Surrogate-model predictions

formula & space group & case & method & remark & result \\
\hline
HfZrO4 & Pc & nearest-neighbor pair of lanthanum substituting for hafnium and substitutional boron on the zirconium sublattice, an ordered alloy & ML-HSE06 & - & binding energy evaluated at mid-gap 0.59 eV \\
wurtzite GaN & - & complex of a vacancy on the N site and interstitial F & estimated HSE06 & - & neutral-state association energy 4.13 eV \\
α-SnO & P4/nmm & K substituting for Sn and a single Ge atom replacing Sn side by side & estimated HSE06 & - & E_B (neutral) 0.15 eV \\
corundum (Al2O3) & - & nearest-neighbor pair of a Si_Al substitution and Mo in place of one Al atom & ML-HSE06 & shallow levels aren't counted & thermodynamic 0/-1 level above the valence band 6.77 eV \\